compound & symmetry & theory & Young's modulus [GPa] \\
\hline
Mg$_{3}$IrN$_{2}$In$_{3}$ & P-62m & ML-r²SCAN & 132 \\
Zr$_{3}$V$_{2}$PtZn$_{3}$ & P3m1 & ML-r²SCAN & 149 \\